# Neural-network predictions for materials that may not exist (not simulated directly)

Within ML-r2SCAN shifted to the HSE06 gap, SrKPO4 (Cmcm, No. 63) is found to have a refractive index along the c axis at 589 nm of 1.63.
Within ML-r2SCAN+rVV10 shifted to the HSE06 gap, potassium tetrabromogallate (KGaBr4) (Pnma, No. 62) is found to have a refractive index along the c axis at 589 nm of 1.79.
Na2Sr4Fe6Ge11PdO36 (Fmmm, No. 69) was studied in ML-r2SCAN shifted to the HSE06 gap, where its refractive index along the c axis at 589 nm equals 2.03.
Within ML-r2SCAN shifted to the HSE06 gap, CaIn2Se4 (Pnma, No. 62) is found to have a refractive index along the c axis at 589 nm of 3.19.
Ba4BiAsBr2 (P2/m, No. 10) was studied in ML-r2SCAN+rVV10 shifted to the HSE06 gap, where its refractive index along the c axis at 589 nm equals 2.93.
Within ML-r2SCAN+U shifted to the HSE06 gap, Ba4CaRe2O12 (R-3m, No. 166) is found to have a refractive index along the c axis at 589 nm of 2.29.
Within ML-r2SCAN+rVV10 shifted to the HSE06 gap, PrGdH2Br4 (P-6m2, No. 187) is found to have a refractive index along the c axis at 589 nm of 2.02.
Mn2PH10C4Br6F (Pnma, No. 62) was studied in ML-r2SCAN+rVV10 shifted to the HSE06 gap, where its refractive index along the c axis at 589 nm equals 1.78.
MoSiO5 (P2_1, No. 4) was studied in ML-r2SCAN shifted to the HSE06 gap, where its refractive index along the c axis at 589 nm equals 2.03.
Within ML-r2SCAN shifted to the HSE06 gap, In2MoO6 (P4_2/mnm, No. 136) is found to have a refractive index along the c axis at 589 nm of 2.55.
Within ML-r2SCAN shifted to the HSE06 gap, BaTiSi3O9 (P2_1/c, No. 14) is found to have a refractive index along the c axis at 589 nm of 1.77.
LiTiF5 (C2/c, No. 15) was studied in ML-r2SCAN+U shifted to the HSE06 gap, where its refractive index along the c axis at 589 nm equals 1.53.
gadolinium manganite (GdMnO3) (Pnma, No. 62) was studied in ML-r2SCAN+U shifted to the HSE06 gap, where its refractive index along the c axis at 589 nm equals 2.47.
Within ML-r2SCAN+rVV10 shifted to the HSE06 gap, InAlPoS2 (P3m1, No. 156) is found to have a refractive index along the c axis at 589 nm of 3.00.
Within ML-r2SCAN+rVV10 shifted to the HSE06 gap, Cu2H12IBr3N4 (Cmcm, No. 63) is found to have a refractive index along the c axis at 589 nm of 1.87.
Rb3Eu(SmO3)2 (Pnnm) was studied in ML-r2SCAN shifted to the HSE06 gap, where its refractive index along the c axis at 589 nm equals 1.79.
Within ML-r2SCAN+rVV10 shifted to the HSE06 gap, W10S19 (Pmc21) is found to have a refractive index along the c axis at 589 nm of 3.21.
NaFeAlH6 (P312, No. 149) was studied in ML-r2SCAN shifted to the HSE06 gap+SOC, where its refractive index along the c axis at 589 nm equals 1.87.
Within ML-r2SCAN+rVV10 shifted to the HSE06 gap, CsSnSb (P6_3mc, No. 186) is found to have a refractive index along the c axis at 589 nm of 3.17.
Within ML-r2SCAN shifted to the HSE06 gap, Y2H4Se (R-3m) is found to have a refractive index along the c axis at 589 nm of 2.87.
K4CeY3S8 (R-3m) was studied in ML-r2SCAN+rVV10 shifted to the HSE06 gap, where its refractive index along the c axis at 589 nm equals 2.00.
Ca(AsF6)F (C2/m) was studied in ML-r2SCAN+rVV10 shifted to the HSE06 gap, where its refractive index along the c axis at 589 nm equals 1.43.
SrZrSi3O9 (P-6c2) was studied in ML-r2SCAN shifted to the HSE06 gap, where its refractive index along the c axis at 589 nm equals 1.66.
Within ML-r2SCAN+rVV10 shifted to the HSE06 gap, RbBiHgBr6 (P312, No. 149) is found to have a refractive index along the c axis at 589 nm of 2.04.
KCsSnF6 (P-31c, No. 163) was studied in ML-r2SCAN shifted to the HSE06 gap, where its refractive index along the c axis at 589 nm equals 1.38.
Cs3Sb2Te2S4 (R-3m, No. 166) was studied in ML-r2SCAN+rVV10 shifted to the HSE06 gap, where its refractive index along the c axis at 589 nm equals 2.96.
Within ML-r2SCAN+rVV10 shifted to the HSE06 gap, Ba2LaInSe5 (Cmc2_1, No. 36) is found to have a refractive index along the c axis at 589 nm of 2.73.
Rb2NiCo2Se4 (Fmmm) was studied in ML-r2SCAN shifted to the HSE06 gap, where its refractive index along the c axis at 589 nm equals 2.84.
Ba2Eu(CO3)F3 (P1) was studied in ML-r2SCAN shifted to the HSE06 gap, where its refractive index along the c axis at 589 nm equals 1.67.
Within ML-r2SCAN shifted to the HSE06 gap, AuInHfO5 (C2/m, No. 12) is found to have a refractive index along the c axis at 589 nm of 2.17.
CoSbCl2F3 (Immm, No. 71) was studied in ML-r2SCAN+U shifted to the HSE06 gap, where its refractive index along the c axis at 589 nm equals 1.87.
Tb3HoGeSe7 (R3, No. 146) was studied in ML-r2SCAN shifted to the HSE06 gap, where its refractive index along the c axis at 589 nm equals 3.15.